Neural-network predictions for real and hypothetical materials:

According to ML-r2SCAN+U, PdP4O12 in P21/c has a density of states effective mass for electrons of 8.3 mₑ.

At the ML-r2SCAN+rVV10 level, C12H10HgSe2 in P21/c shows a density of states effective mass for electrons of 2.8 mₑ.

According to ML-r2SCAN, MgSc2SnO6 in R3 has a density of states effective mass for electrons of 0.62 mₑ.

At the ML-r2SCAN+U level, PbTi2Si2O(PO4)6 in R-3 shows a density of states effective mass for electrons of 16.0 mₑ.

According to ML-r2SCAN, Sr2Y2O5 in C2/m has a density of states effective mass for electrons of 0.76 mₑ.

According to ML-r2SCAN+rVV10, C12H32Au2Cl8N2O6 in P-1 has a density of states effective mass for electrons of 6.0 mₑ.

At the ML-r2SCAN level, Ag3AuH4 in Cmcm shows a density of states effective mass for electrons of 0.63 mₑ.

At the ML-r2SCAN+U level, MnSn3(PO4)4 in Pm shows a density of states effective mass for electrons of 0.71 mₑ.

According to ML-r2SCAN+U, Hf6O11 in P-1 has a density of states effective mass for electrons of 4.9 mₑ.

At the ML-r2SCAN level, MgBF5 in P-1 shows a density of states effective mass for electrons of 0.63 mₑ.

At the ML-r2SCAN level, Na3Nd(AlO3)2 in P21/c shows a density of states effective mass for electrons of 0.47 mₑ.

At the ML-r2SCAN level, Sr2Ag2F7 in C2/m shows a density of states effective mass for electrons of 13.5 mₑ.

At the ML-HSE06 + SOC level, CsH in Pm-3m shows a density of states effective mass for electrons of 0.96 mₑ.

At the ML-r2SCAN+rVV10 level, K8Si4Se4S7O in P1 shows a density of states effective mass for electrons of 0.51 mₑ.

At the ML-r2SCAN+U level, Rb3UF6 in C2/m shows a density of states effective mass for electrons of 0.43 mₑ.

At the ML-r2SCAN level, MgBa2S3 in I4/mmm shows a density of states effective mass for electrons of 0.64 mₑ.

According to ML-r2SCAN+rVV10, Ag3Br2Cl in P3m1 has a density of states effective mass for electrons of 0.256 mₑ.

At the ML-r2SCAN+U level, RbCe(CO3)2 in C2/c shows a density of states effective mass for electrons of 21.8 mₑ.

According to ML-r2SCAN, K6CuSi2O8 in P-1 has a density of states effective mass for electrons of 17.6 mₑ.

At the ML-r2SCAN level, Sc2Si2O7 in P41212 shows a density of states effective mass for electrons of 7.8 mₑ.

According to ML-r2SCAN+rVV10, Ir9H6NiCl6O2 in C2/m has a density of states effective mass for electrons of 3.4 mₑ.

According to ML-r2SCAN+U+rVV10, MnIn2Br4 in Pbam has a density of states effective mass for electrons of 0.77 mₑ.

At the ML-r2SCAN+rVV10 level, Li2Pd3PtSe6 in R-3m shows a density of states effective mass for electrons of 0.83 mₑ.

According to ML-r2SCAN+rVV10, Rb6CdCl8 in R-3 has a density of states effective mass for electrons of 0.52 mₑ.